Estimated by a model fitted to DFT

{"formula": "hexagonal lanthanum oxide", "sg": "P-3m1", "case": "Y_La–Se_O", "xc": "ML-estimated HSE06", "binding energy (positive if they attract) (Se_O(+4) + Y_La(0) → Se_O–Y_La(+4)) [eV]": 0.6}
{"formula": "h-boron nitride", "sg": "P6_3/mmc", "case": "H_i–In_B", "xc": "ML-predicted HSE06", "binding energy (positive if they attract) (between neutral defects) [eV]": 1.52}
{"formula": "cassiterite (tin dioxide)", "case": "C_i–Ba_Sn", "xc": "ML-predicted HSE06", "binding energy (positive if they attract) (Ba_Sn(-1) + C_i(+4) → Ba_Sn–C_i(+3)) [eV]": 3.06}
{"formula": "ferroelectric orthorhombic hafnium oxide", "case": "Sn_Hf–S_O", "xc": "estimated HSE06", "remark": "shallow levels aren't counted", "transition level above valence band (+4/+2) [eV]": 1.47}
{"formula": "wurtzite ZnO", "sg": "P63mc", "case": "P on O's site next to interstitial F", "xc": "surrogate HSE06", "binding energy (positive if they attract) (P_O(+1) + F_i(0) → P_O–F_i(+1)) [eV]": 2.22}
{"formula": "anatase titanium dioxide", "case": "F diffusing interstitially, q=+1", "xc": "ML-estimated r2SCAN", "migration barrier [eV]": 1.51}
{"formula": "niobium (Nb)", "case": "V_Nb-mediated Bi_Nb diffusion", "xc": "ML-predicted r2SCAN", "migration barrier [eV]": 1.12}
{"formula": "4H-silicon carbide", "case": "V_Si–Sb_Si", "xc": "surrogate HSE06", "binding energy (positive if they attract) (Sb_Si(+1) + v_Si(-1) → Sb_Si–v_Si(0)) [eV]": 0.76}
{"formula": "monoclinic IGZO (InGaZnO4)", "sg": "P2/m", "case": "Re_Zn–Na_Zn, an ordered alloy", "xc": "ML-estimated HSE06", "binding energy (positive if they attract) (Na_Zn(-1) + Re_Zn(+2) → Na_Zn–Re_Zn(+1)) [eV]": 0.82}
{"formula": "germanium (Ge)", "case": "Te_Ge–Al_Ge", "xc": "estimated HSE06", "binding energy (positive if they attract) (Al_Ge(-1) + Te_Ge(+2) → Al_Ge–Te_Ge(+1)) [eV]": 0.84}
{"formula": "α-quartz silica", "case": "Bi diffusing interstitially, q=+1", "xc": "ML-estimated r2SCAN", "migration barrier [eV]": 0.44}
{"formula": "sapphire (alumina)", "case": "Zn_Al–Ag_Al", "xc": "ML-predicted HSE06", "binding energy (positive if they attract) (between neutral defects) [eV]": 0.43}
{"formula": "alpha-tin monoxide", "case": "C_Sn–As_Sn", "xc": "ML-predicted HSE06", "binding energy (positive if they attract) (between neutral defects) [eV]": 0.42}
{"formula": "rhombohedral yttrium oxyfluoride", "case": "Sn diffusing interstitially, q=0", "xc": "surrogate r2SCAN", "migration barrier [eV]": 1.49}
{"formula": "monoclinic HZO (HfZrO4)", "sg": "Pc", "case": "I_O–Ga_Hf, an ordered alloy", "xc": "estimated HSE06", "remark": "shallow levels aren't counted", "transition level below conduction band (+4/+2) [eV]": 4.64}
{"formula": "cubic carbon (C)", "sg": "Fd-3m", "case": "Cu_i–S_C", "xc": "surrogate HSE06", "binding energy (positive if they attract) (S_C(+1) + Cu_i(0) → S_C–Cu_i(+1)) [eV]": 2.28}
{"formula": "orthorhombic disilicon dinitride oxide", "case": "B diffusing interstitially, q=+1", "xc": "estimated HSE06", "migration barrier [eV]": 1.55}
{"formula": "silicon (Si)", "case": "Mn_i–Sn_Si", "xc": "estimated HSE06", "remark": "shallow levels aren't counted", "transition level above valence band (+1/0) [eV]": 1.03}
{"formula": "baddeleyite (zirconia)", "case": "Cu_i–Ta_Zr", "xc": "ML-HSE06", "remark": "shallow levels aren't counted", "transition level below conduction band (0/-1) [eV]": 0.45}
{"formula": "magnesium oxide (MgO)", "case": "P_Mg–Al_Mg", "xc": "ML-predicted HSE06", "binding energy (positive if they attract) (between neutral defects) [eV]": 2.06}
{"formula": "rhombohedral lanthanum aluminate", "sg": "R-3c", "case": "Cl_i–Cl_O", "xc": "estimated HSE06", "binding energy (positive if they attract) (Fermi level at the conduction band's bottom) [eV]": 0.6}
{"formula": "gallium antimonide (GaSb)", "case": "Ti diffusing interstitially, q=0", "xc": "ML-HSE06", "migration barrier [eV]": 1.07}
{"formula": "zinc-blende ZnS", "sg": "F-43m", "case": "Ga on S's site next to interstitial Be", "xc": "ML-estimated HSE06", "remark": "shallow levels aren't counted", "transition level below conduction band (+2/+1) [eV]": 2.83}
{"formula": "aluminum nitride (AlN)", "case": "Ge diffusing interstitially, q=+2", "xc": "surrogate r2SCAN", "migration barrier [eV]": 1.06}
{"formula": "HfSiO4", "sg": "I41/amd", "case": "Al on Hf's site next to Zr on Hf's site", "xc": "ML-HSE06", "remark": "shallow levels aren't counted", "transition level above valence band (0/-1) [eV]": 0.79}
{"formula": "aluminum arsenide (AlAs)", "case": "W_Al–P_Al", "xc": "ML-estimated HSE06", "remark": "shallow levels aren't counted", "transition level above valence band (0/-1) [eV]": 1.89}
{"formula": "bixbyite indium oxide", "sg": "Ia-3", "case": "V_O–C_In", "xc": "surrogate HSE06", "remark": "shallow levels aren't counted", "transition level above valence band (+3/+1) [eV]": 2.37}
{"formula": "indium phosphide (InP)", "case": "Zr_In–Sb_In", "xc": "ML-HSE06", "binding energy (positive if they attract) (Sb_In(+1) + Zr_In(+1) → Sb_In–Zr_In(+2)) [eV]": -0.24}
{"formula": "2H-molybdenum disulfide", "sg": "P6_3/mmc", "case": "Ga_Mo–Al_Mo", "xc": "surrogate HSE06", "binding energy (positive if they attract) (between neutral defects) [eV]": 0.47}
{"formula": "cubic scandium oxide", "case": "V_O–I_O", "xc": "ML-predicted HSE06", "remark": "shallow levels aren't counted", "transition level above valence band (-1/-2) [eV]": 5.59}
{"formula": "2H-tungsten diselenide", "case": "Te_Se–N_Se", "xc": "ML-predicted HSE06", "binding energy (positive if they attract) (N_Se(-1) + Te_Se(0) → N_Se–Te_Se(-1)) [eV]": 0.15}
{"formula": "β-silicon nitride", "case": "B diffusing interstitially, q=+3", "xc": "ML-estimated HSE06", "migration barrier [eV]": 0.63}